La-Mg-Cu compound La5MgCu4 (space group P4/mmm, #123)
functional: ML-DFT (r2SCAN)
plasma frequency: 4.10 eV

In6P5 (indium phosphide) (space group P2_1/m, #11)
functional: ML-DFT (r2SCAN)
plasma frequency: 2.23 eV

Mn-Pd-Ga compound MnPdGa (space group P6_3/mmc, #194)
functional: ML-DFT (r2SCAN)
plasma frequency: 6.27 eV

K-Au-Tl compound K3Au3Tl2 (space group Cmcm, #63)
functional: ML-DFT (r2SCAN)
plasma frequency: 2.30 eV

Y3Ru2Ge2 (yttrium ruthenium germanide) (space group Pbcm, #57)
functional: ML-DFT (r2SCAN)
plasma frequency: 1.68 eV

Ca2Ni4Mg3Ge (calcium nickel magnesium germanide) (space group P-4m2, #115)
functional: ML-DFT (r2SCAN)
plasma frequency: 3.98 eV

InZr5S8 (indium zirconium sulfide) (space group Cm, #8)
functional: ML-DFT (r2SCAN)
plasma frequency: 1.86 eV

YRhGa (space group P-6m2)
functional: ML-DFT (r2SCAN)
plasma frequency: 5.07 eV

Ca-Zn-Cd-Au compound Ca4Zn3Cd2Au6 (space group P2_1/m, #11)
functional: ML-DFT (r2SCAN)
plasma frequency: 4.06 eV

Ba2Al3InSn4Pt2 (space group P2/m)
functional: ML-DFT (r2SCAN)
plasma frequency: 3.89 eV

In-Zn-Ga compound In2Zn3Ga (space group Fmmm, #69)
functional: ML-DFT (r2SCAN)
plasma frequency: 8.22 eV

Ca-Mg-Pd-Cr compound CaMgPdCr (space group F-43m, #216)
functional: ML-DFT (r2SCAN)
plasma frequency: 3.97 eV

Ti2In2SnTe3Pd5 (space group Pmm2, #25)
functional: ML-DFT (r2SCAN)
plasma frequency: 1.83 eV

Y3Co2Si7 (yttrium cobalt silicide) (space group P2/m, #10)
functional: ML-DFT (r2SCAN)
plasma frequency: 3.55 eV

CaY5Zn2Ge3 (calcium yttrium zinc germanide) (space group P-3, #147)
functional: ML-DFT (r2SCAN)
plasma frequency: 1.69 eV

TiCrSb2Se (space group Pnma, #62)
functional: ML-DFT (r2SCAN)
plasma frequency: 2.06 eV

Mo-Cr-Ga compound Mo2CrGa (space group Ama2, #40)
functional: ML-DFT (r2SCAN)
plasma frequency: 3.21 eV

YAu4P2F (space group Pm, #6)
functional: ML-r2SCAN+rVV10
plasma frequency: 2.17 eV

Ta2VZn3Fe2Rh4 (space group P6_3mc, #186)
functional: ML-DFT (r2SCAN)
plasma frequency: 1.85 eV

Hf2AlV4GaCo4 (space group P2_1/m, #11)
functional: ML-DFT (r2SCAN)
plasma frequency: 1.84 eV

YPt3Ga2 (space group P63/mmc)
functional: ML-DFT (r2SCAN)
plasma frequency: 4.97 eV

SrTi8CoSe10S6 (space group C2/m, #12)
functional: ML-DFT (r2SCAN)
plasma frequency: 1.58 eV

Y3PdGe3 (yttrium palladium germanide) (space group C2/m, #12)
functional: ML-DFT (r2SCAN)
plasma frequency: 2.30 eV

Fe-Ni compound Fe4Ni5 (space group I4/m, #87)
functional: ML-DFT (r2SCAN)
plasma frequency: 6.12 eV

Ag-Zr-Bi compound AgZr2Bi3 (space group P-62m, #189)
functional: ML-DFT (r2SCAN)
plasma frequency: 2.87 eV

Sr-Y-In compound SrYIn17 (space group R3m, #160)
functional: ML-DFT (r2SCAN)
plasma frequency: 4.40 eV

LaNi2Si2 (space group I4/mmm)
functional: ML-DFT (r2SCAN)
plasma frequency: 4.77 eV

Sr3Ca5Zn2In2Rh3 (space group R-3m)
functional: ML-DFT (r2SCAN)
plasma frequency: 2.68 eV

La-Mg-Al compound La2Mg3Al2 (space group P31m, #157)
functional: ML-DFT (r2SCAN)
plasma frequency: 2.37 eV

CsSc6As2Ir6Ru2 (space group P-3m1)
functional: ML-DFT (r2SCAN)
plasma frequency: 3.25 eV

Sc-Hf-Zn compound Sc5HfZn6 (space group Cmmm, #65)
functional: ML-DFT (r2SCAN)
plasma frequency: 3.43 eV

Cr3In2S (chromium indium sulfide) (space group P6_3/mmc, #194)
functional: ML-DFT (r2SCAN)
plasma frequency: 2.29 eV